1. Cd3Ga2O6 [I4/mmm]: ML-r²SCAN predicted E$_{g}$ 0.54 eV
2. ZrGe$_{2}$(010) [Cmcm] deposited on Zn$_{2}$SiO$_{4}$(21$\bar{3}$1) [R$\bar{3}$]: ML-r2SCAN+rVV10 with HSE06 band edges (remark: this method failed a lab check) electron barrier height 0.90 eV
3. Ba$_{2}$LaSbO$_{6}$ [R$\bar{3}$, rhombohedral], Si$_{\mathrm{Sb}}$ defect, under the most favorable growth conditions for the defect: ML-r2SCAN with HSE06 band edges (remark: further charges may be stable) defect formation enthalpy with the Fermi energy at midgap 1.94 eV
4. amorphous Ge0.8Sc0.2O1.9 on InGaAs2: ML-r2SCAN with hybrid band edges (remark: a learned potential made the glass; this method failed a lab check) CBO (Ge$_{0.8}$Sc$_{0.2}$O$_{1.9}$ relative to InGaAs$_{2}$) 1.82 eV
5. Ba4Ag4Ge19 [I-43m]: ML-r²SCAN shear modulus 36.1 GPa
6. La$_{3}$BSb [Pm$\bar{3}$m, cubic]: ML-r²SCAN predicted E$_{g}$ 0.00 eV
7. BaLaS$_{2}$F [P4/nmm, tetragonal]: ML-r²SCAN shear modulus 17.8 GPa
8. YUMn$_{2}$As$_{2}$O$_{2}$ [P4mm, tetragonal]: ML-r²SCAN effective mass (holes) 4.9 mₑ
9. (13$\bar{3}$) C$_{19}$H$_{19}$NO surface [Cc, monoclinic]: ML-r2SCAN+rVV10 VBM depth below vacuum 5.17 eV
10. (10$\bar{1}$4) strontium digermanide surface [R$\bar{3}$m, rhombohedral]: ML-r2SCAN+rVV10 E$_{vac}$ − E$_{F}$ 3.51 eV
11. amorphous Ti$_{0.7}$Ba$_{0.3}$O$_{1.03}$N$_{0.44}$/MoSe$_{2}$ monolayer: ML-r2SCAN with hybrid band edges (remark: a learned potential made the glass; this method failed a lab check) CBO (Ti$_{0.7}$Ba$_{0.3}$O$_{1.03}$N$_{0.44}$ relative to MoSe$_{2}$) 1.69 eV
12. junction between In$_{0.25}$Al$_{0.125}$Ga$_{0.625}$As and InGaAs (In content 31.25%), strained to In$_{0.375}$Al$_{0.625}$As (001): ML-HSE06+SOC (remark: this method failed a lab check) ΔE$_{v}$ (In$_{0.25}$Al$_{0.125}$Ga$_{0.625}$As relative to In$_{0.3125}$Ga$_{0.6875}$As) -0.06 eV